# Properties predicted by machine learning (not calculations)

amorphous Lu0.8P0.2O1.7 on GaN was studied in ML-r2SCAN with hybrid band edges (remark: a learned potential made the glass; this method failed a lab check), where its ΔEc (insulator minus the semiconductor) equals 2.25 eV.